Estimated by a model fitted to DFT

ML-r2SCAN+rVV10 gives rhombohedral Al4C3(0001)/trigonal Pd3P2S8(0001) an ideal work of separation of 0.27 J/m².

ML-r2SCAN+rVV10 gives Fd-3m LuIr2(111) on P-3m1 MgO2H2(0001) (remark: this method failed a lab check: work of separation) an ideal work of separation of 1.63 J/m².

ML-r2SCAN+rVV10 predicts that orthorhombic TiGe2(001)/body-centered cubic Na(100) has an ideal work of separation of 0.92 J/m².

ML-r2SCAN+rVV10 gives Pnma Sb2Se3(100) on F-43m LiAlSi(110) an ideal work of separation of 0.81 J/m².

ML-r2SCAN+rVV10 predicts that cubic V3Sn(110)/face-centered cubic Rh(111) has an ideal work of separation of 6.15 J/m².

ML-r2SCAN+rVV10 gives tetragonal AlInAs2(100) [zincblende (110)]/cubic ZnTe(110) an ideal work of separation of 1.31 J/m².

ML-r2SCAN+rVV10 predicts that orthorhombic Pd3B(010)/hexagonal CaP(10-10) (remark: this method failed a lab check: work of separation) has an ideal work of separation of 2.16 J/m².

ML-r2SCAN+rVV10 predicts that P21/m TaSe3(001) on F-43m AlP(110) (remark: this method failed a lab check: work of separation) has an ideal work of separation of 0.5 J/m².

ML-r2SCAN+rVV10 predicts that γ-Ni(100)/orthorhombic SrSnO3(101) (remark: this method failed a lab check: work of separation) has an ideal work of separation of 2.35 J/m².

ML-r2SCAN+rVV10 gives cubic RuAl(110)/cubic HfW2(100) an ideal work of separation of 4.66 J/m².

ML-r2SCAN+rVV10 gives hexagonal YSi2(11-20)/cubic CoGa(110) an ideal work of separation of 2.47 J/m².

ML-r2SCAN+rVV10 predicts that orthorhombic Y3Ge5(010)/CrVO4-type InVO4(010) (remark: this method failed a lab check: work of separation) has an ideal work of separation of 2.29 J/m².

ML-r2SCAN+rVV10 predicts that Pm-3m TiRe(111) on P63/mmc BN(0001) (remark: this method failed a lab check: work of separation) has an ideal work of separation of 0.9 J/m².

ML-r2SCAN+rVV10 gives cubic SrTe(100)/cubic RbI(100) an ideal work of separation of 0.19 J/m².

ML-r2SCAN+rVV10 predicts that orthorhombic Sc2Se3(001)/cubic antiperovskite K3OI(110) has an ideal work of separation of 0.93 J/m².

ML-r2SCAN+rVV10 predicts that kesterite-type Cu2ZnSnS4(100)/cubic AlP(100) has an ideal work of separation of 3.22 J/m².